| Formula | Theory | Remark | Unrelaxed work of separation [J/m²] |
|---|---|---|---|
| crystalline W3Lu on amorphous HfSiO4 with 4.5 O/nm² between them | ML-r²SCAN | a learned potential made the glass | 2.29 |